Compound, Space group, System, Method, Remark, Result
Cmcm LaRh(010) on Fm-3m CaO(100), -, -, ML-r2SCAN+rVV10 with HSE06 band edges, this method failed a lab check, electron barrier height 1.41 eV
Hf₂FeCo₅GeAs₂, P3m1, -, ML-r2SCAN, -, bulk modulus 175 GPa
(010)-oriented CoSnGe surface, Pmc2₁, -, ML-r2SCAN, -, work function 4.44 eV
"junction between AlGaSb (43.75% Al) and GaSb, strained to Al₀.₆₂₅Ga₀.₃₇₅Sb (001)", -, -, ML-HSE06 + spin-orbit coupling, this method failed a lab check, barrier height for electrons going from Al₀.₄₃₇₅Ga₀.₅₆₂₅Sb to GaSb -0.37 eV
tetragonal Sr₃SiO₅(101) deposited on trigonal SrMg₂Bi₂(0001), -, -, ML-r2SCAN+rVV10 with HSE06 band edges, -, barrier height for holes going from Sr₃SiO₅ to SrMg₂Bi₂ -3.56 eV
"junction between La₀.₅Bi₀.₅ScO₃ and AgTa₀.₂₅Sb₀.₇₅O₃, strained to SrZrO₃ (001)", -, -, an ML model of a dielectric-dependent hybrid + spin-orbit coupling, this method failed a lab check, barrier height for holes going from La₀.₅Bi₀.₅ScO₃ to AgTa₀.₂₅Sb₀.₇₅O₃ 0.16 eV
ZrTaGa₂, Pnma, -, ML-r2SCAN, -, ω_p 3.04 eV
(100)-oriented Ti₃NbNi₄As₈ surface, P4/nmm, -, ML-RPBE, -, ΔE_H (RPBE) -0.40 eV
CaY₂SnO₆, R3, "O vacancy hopping, ion charge: -2, path: the easiest", ML-HSE06 on a learned potential's paths, -, activation energy for migration 0.88 eV
CaNiF₅, C2/c, -, ML-r2SCAN+U, -, effective mass of a hole (m*_h) 2.81 m_e
Y3ZnSn3, I4/mmm, -, ML-r2SCAN, -, shear modulus μ 37.8 GPa
Cu₂MgO₄, I4₁/a, Al replacing Mg, ML-HSE06, further charges may be stable, ε(+/0) − E_v 1.99 eV
GaSb/In0.5625Al0.0625Ga0.375As on In0.8125Al0.1875As(001), -, -, ML-HSE06 + spin-orbit coupling, this method failed a lab check, barrier height for holes going from GaSb to In₀.₅₆₂₅Al₀.₀₆₂₅Ga₀.₃₇₅As 0.65 eV
Pt₈B₂P, C2/m, -, ML-r2SCAN, -, formation energy -0.26 eV/atom
PtRuO₄, Pnc2, -, ML-HSE06, -, predicted VBM–CBM gap 1.02 eV
PdCa₆Pt, P6̄m2, -, ML-r2SCAN, -, ω_p 2.72 eV
a-Hf₀.₇Nb₀.₃O₁.₈₄N₀.₂/SiGe₃, -, -, ML-r2SCAN with hybrid band edges, a learned potential made the glass; this method failed a lab check, barrier height for electrons going from SiGe₃ to Hf₀.₇Nb₀.₃O₁.₈₄N₀.₂ 1.24 eV
(120)-oriented Ag₂BiAlSi₂Se₈ surface, P222₁, -, ML-r2SCAN, -, ionization potential 5.59 eV
amorphous Si67Mo33 oxynitride with 50% N, -, -, ML-r2SCAN, a learned potential made the glass, low-frequency dielectric constant 10.6
(001)-oriented Li₄Mg₇PtRh₄ surface, Pnma, -, ML-r2SCAN, -, adsorption energy of CH₃ calculated with the r²SCAN functional 0.43 eV
(201̄)-oriented Tl₃BiTe₆ surface, C2/m, from the bulk band edges, ML-r2SCAN+rVV10, -, ionization potential 4.73 eV
film of tetragonal CuAu(001) on monoclinic ScNbO₄(010), -, -, ML-r2SCAN+rVV10 with HSE06 band edges, this method failed a lab check, electron barrier height 0.87 eV
(111)-oriented MgZrAs surface, P4/nmm, -, ML-r2SCAN, -, work function 3.73 eV
trigonal MgI₂(0001) deposited on orthorhombic InGaN₂(010) [wurtzite (10-10)], -, -, ML-r2SCAN+rVV10 with HSE06 band edges, -, barrier height for holes going from MgI₂ to InGaN₂ -1.40 eV
Pm₃Sn₃P₇Pd₂₃, Cm, -, ML-r2SCAN, 4f levels left out, predicted VBM–CBM gap 0.00 eV
Li₆Ni₂CuN₃, P3̄m1, -, ML-r2SCAN, -, bulk modulus 77 GPa
CdZn₃Te₄, P4̄3m, Li replacing Zn, ML-r2SCAN+rVV10 with HSE06 band edges, further charges may be stable, ε(0/-) − E_v 0.06 eV
(111)-oriented Dy₂Co₂Ag surface, Cmmm, -, ML-r2SCAN, -, work function 3.57 eV
CuBe₂AlS₄, Pmn2₁, "interstitial Cu, defect formation energy minimized over growth conditions", ML-r2SCAN with HSE06 band edges, further charges may be stable, E_form (E_F at midgap) 2.24 eV
MgAu₂Cl₈, Imma, absolute temperature 300 K, ML-r2SCAN+rVV10, -, isotopically pure lattice thermal conductivity 1.08 W/mK
Ca11Ge2N10, P-1, "(001) surface, from the bulk band edges", ML-HSE06, -, ionization potential 2.47 eV
non-crystalline Fe₀.₆₅B₀.₂₆W₀.₀₉, -, -, ML-r2SCAN, a learned potential made the glass; the modulus is about 15% above a fully relaxed glass's, Young modulus 197 GPa